A machine-learned model estimated all of the following values to approximate the stated functional; they are not calculations or measurements. Some random noise has been added.

Here the dopant segregation energy for the S_Si substitutional defect located at the Si(111)/Ru boundary (remark: an idealized interface) is given by ML-estimated DFT-r2SCAN as -1.8 eV.
For a system consisting of an extra Al atom between lattice sites at the plane of contact between a-Zr0.6Tm0.4O1.54N0.17 and Si(001) (remark: an idealized interface; a learned potential made the glass), the ML-estimated DFT-r2SCAN segregation energy (negative when the best interface site is more stable than a site inside the semiconductor) is about -6.98 eV.
Question: For the V3Sn/Si(111) heterointerface hosting one B atom in an interstitial position (remark: an idealized interface), what is the segregation energy (final minus initial energy as the dopant leaves the semiconductor interior for the best interface site) in ML-estimated DFT-r2SCAN? Answer: -3.6 eV.
The ML-estimated DFT-r2SCAN data give the interface segregation energy (referenced to the dopant inside the semiconductor, negative if the best interface site attracts it) for interstitial Sc at the Si(111) face beneath a layer of BaGe (remark: an idealized interface) as -1.0 eV.
At the ML-estimated DFT-r2SCAN level, the solute segregation energy (energy with the dopant at its preferred interface site less that with it in the semiconductor) for a single Ni interstitial at the Al/Ge(001) interface (remark: an idealized interface) is -2.29 eV.
Here the segregation energy (negative when the best interface site is more stable than a site inside the semiconductor) for one Se atom in place of a host Si atom at the plane of contact between a-Y2O3 and Si(001) (remark: an idealized interface; a learned potential made the glass) is given by ML-estimated DFT-r2SCAN as -0.6 eV.
The interfacial segregation energy for one Pt atom in an interstitial position at the interface of Si(110) with an overlayer of Mo (bcc) (remark: an idealized interface), according to ML-estimated DFT-r2SCAN, is -2.49 eV.
For Sn at a site normally held by Si in the interfacial region of NbNi3/Si(111) (remark: an idealized interface), the interfacial segregation energy (energy at the preferred interface site, taking the semiconductor interior as zero) expected from ML-estimated DFT-r2SCAN is 0.0 eV.
The value we adopt for the ML-estimated DFT-r2SCAN interfacial dopant segregation energy of Bi occupying one Si site at the plane of contact between La (fcc) and Si(110) (remark: an idealized interface) is -1.4 eV.
ML-estimated DFT-r2SCAN predicts the dopant segregation energy for a single O interstitial at the plane of contact between Ni2Si and Ge(111) (remark: an idealized interface) to be -0.67 eV.
For the interface segregation energy (lowest-energy interface site minus semiconductor bulk site) for interstitial Fe at the interface of Os on Si(001) (remark: an idealized interface), the ML-estimated DFT-r2SCAN value is -2.2 eV.
Turning to one Cl atom in an interstitial position at the boundary between Si(001) and a film of HfNi2Si2 (remark: an idealized interface), the ML-estimated DFT-r2SCAN segregation energy (minimum dopant energy over interface sites minus its energy within the semiconductor) amounts to about -3.33 eV.
For a system consisting of a single Sb atom replacing Si at the interface of SiGe(001) with an overlayer of a-Ti0.8Si0.2O2 (remark: an idealized interface; a learned potential made the glass), the ML-estimated DFT-r2SCAN segregation energy (negative when the best interface site is more stable than a site inside the semiconductor) is 0.4 eV.
For an interstitial Cr atom at the Zn/Ge(001) interface (remark: an idealized interface), the ML-estimated DFT-r2SCAN interfacial dopant segregation energy is -1.9 eV.
For the Ga/Ge(001) heterointerface hosting one As atom in place of a host Ge atom (remark: an idealized interface), the ML-estimated DFT-r2SCAN minimum segregation energy (interface minus semiconductor interior, at the most favourable site) is -1.13 eV.
The segregation energy per atom (most stable interface position minus a position inside the semiconductor) for the Cu interstitial at the buried interface of TaC-covered Ge(110) (remark: an idealized interface), according to ML-estimated DFT-r2SCAN, is -1.9 eV.
For reference, the ML-estimated DFT-r2SCAN dopant segregation energy (best interface site relative to the semiconductor interior, negative if the interface is preferred) for one Na atom in an interstitial position at the boundary between Si(001) and a film of a-Zr0.7La0.3O1.85 (remark: an idealized interface; a learned potential made the glass) is -2.8 eV.
Estimated dopant segregation energy (positive if the dopant prefers the semiconductor interior to every interface site) for the W_i defect at the junction of IrSn and Ge(001) (remark: an idealized interface) (ML-estimated DFT-r2SCAN): -2.63 eV.
